# ML estimates for known or invented materials (not simulated directly)

Formula & Functional & Remark & Electron barrier [eV] \\
\hline
LaSn$_{3}$ in contact with GaN(000$\bar{1}$) & ML-r²SCAN with HSE06 band edges & this method failed a lab check & 1.21 \\
Pt$_{2}$Ge in contact with H-terminated diamond(111) & ML-r²SCAN with HSE06 band edges & this method failed a lab check & 4.81 \\